* K0.5Na0.5TaO3/Sr0.5Pb0.5Zr0.5Sn0.5O3 on KTaO3(001): an ML model of a dielectric-dependent hybrid+SOC (remark: this method failed a lab check) conduction-band edge of Sr0.5Pb0.5Zr0.5Sn0.5O3 above that of K0.5Na0.5TaO3 1.11 eV
* orthorhombic SrSnO3 (space group Cmcm), (001)-oriented surface, from the bulk band edges: ML-r²SCAN+rVV10 ionization potential (IP) 6.09 eV
* orthorhombic Lu3Pd2Ga9 (space group Immm): ML-r2SCAN room-temperature resistivity 32.4 micro-ohm cm
* amorphous Si53Al35B12 oxide: ML-r²SCAN+rVV10 (remark: a learned potential made the glass) density 2.37 g/cm³
* rhombohedral La2BiS (space group R-3m), (10-17)-oriented surface: ML-r2SCAN surface energy per unit area 0.71 J m-2
* Ta16Fe3ReP4 (space group P4/mcc): ML-r2SCAN ΔE_f -0.43 eV atom⁻¹
* orthorhombic La4Si7 (space group C2221): ML-r2SCAN ΔE_f -0.70 eV atom⁻¹
* amorphous Ga29Si8Se44Te19: ML-r²SCAN+rVV10 (remark: a learned potential made the glass) ΔE_f -0.42 eV atom⁻¹
* melt-quenched amorphous Si-La-O-N (cation ratio Si:La = 94:6, N/(N+O) = 0.05): ML-r²SCAN+rVV10 (remark: a learned potential made the glass) ΔE_f -2.90 eV atom⁻¹
* Te in Ir at 600 K: ML-r2SCAN GB segregation free energy -1.33 eV
* monoclinic EuTiO3Cl (space group C2/m): ML-r2SCAN B_0 95 GPa
* crystalline Rh3Pt on amorphous Al2O3: ML-r2SCAN (remark: a learned potential made the glass; this method failed a lab check) effective work function (EWF) 5.28 eV
* In0.25Al0.5Ga0.25N–GaN heterointerface on In0.0625Ga0.9375N(10−10): ML-HSE06+SOC (remark: this method failed a lab check) valence-band edge of In0.25Al0.5Ga0.25N above that of GaN -0.13 eV
* P63/mmc Ti(10-11) on P42/mnm ZnSb2O6(101): ML-r²SCAN+rVV10 with HSE06 band edges (remark: this method failed a lab check) Schottky barrier to the conduction band -0.50 eV
* SnPO3F (space group P21/c), Sb on Sn's site: ML-r²SCAN+rVV10 with HSE06 band edges (remark: further charges may be stable) (0/+1) thermodynamic transition level above the valence band edge 2.94 eV
* monoclinic Nb11MoAl24 (space group C2), (130)-oriented surface: ML-r2SCAN surface energy per unit area 1.99 J m-2
* hexagonal TiBaCN (space group P63mc), (10-13)-oriented surface: ML-r2SCAN surface energy per unit area 0.54 J m-2
* amorphous Ta62Zn33La5 oxide: ML-r²SCAN+rVV10 (remark: a learned potential made the glass) ΔE_f -2.76 eV atom⁻¹
* AlSb0.6875As0.3125–Al0.6875In0.3125As heterointerface on InP(110): ML-HSE06+SOC (remark: this method failed a lab check) valence-band edge of AlAs0.3125Sb0.6875 above that of In0.3125Al0.6875As 0.54 eV
* Li4Ca5Si3F4 (space group Pnnm): ML-r2SCAN predicted E_gap 0.35 eV
* Rh(111) on LaAlO3(10−10) (rhombohedral perovskite structure): ML-r²SCAN+rVV10 (remark: this method failed a lab check) W_sep 1.25 J m-2
* monoclinic Sr3Ga2P4 (space group C2/c), (10-1)-oriented surface, from the bulk band edges: ML-r²SCAN+rVV10 ionization potential (IP) 3.72 eV
* monolayer antimonene on an Au (111) electrode: ML-r²SCAN+rVV10 W_ad (unrelaxed) 0.95 J m-2
* rhombohedral Na2TiF6 (space group R3): ML-r2SCAN hole eff. mass 22.9 m₀